Approximate values from a learned model (not simulated directly)

| Compound | Space group | Case | Functional | Remark | Formation energy with the Fermi level at midgap [eV] |
|---|---|---|---|---|---|
| ZrGe2O6 | C2/c | Co on Zr's site, in the growth that favours it most | ML-r2SCAN with HSE06 band edges | further charges may be stable | 1.6 |
| InGaAlSb3 | Imm2, #44 | Zn_Ga defect, under the most favorable growth conditions for the defect | ML-r2SCAN+rVV10 with HSE06 band edges | further charges may be stable | -0.2 |
| CaB4O7 | Pmn21 | Ge on B's site, in the growth that favours it most | ML-r2SCAN with HSE06 band edges | further charges may be stable | 3.2 |
| TlSr12Cu11Sc12Se36 | Imm2, #44 | S_Se defect, under the most favorable growth conditions for the defect | ML-r2SCAN with HSE06 band edges | further charges may be stable | 0.2 |
| AlGaBN3 | Pm, #6 | Au_Al defect, under the most favorable growth conditions for the defect | ML-r2SCAN with HSE06 band edges | further charges may be stable | 6.1 |
| trimagnesium diarsenide | R-3c, #167 | V_Mg defect, under the most favorable growth conditions for the defect | ML-r2SCAN+rVV10 with HSE06 band edges | further charges may be stable | 1.4 |
| RuSi4P4 | P1 | As on P's site, in the growth that favours it most | ML-r2SCAN with HSE06 band edges | further charges may be stable | 0.1 |
| Ba2Y(CO3)2F3 | Pbcn, #60 | Mg_Y defect, under the most favorable growth conditions for the defect | ML-r2SCAN with HSE06 band edges | further charges may be stable | -0.1 |